According to ML-r2SCAN with HSE06 band edges, a Cr atom occupying a Mg lattice site in Mg4CdS5 (#119) (remark: further charges may be stable) has a transition level above valence band (0/-1) of 3.2 eV.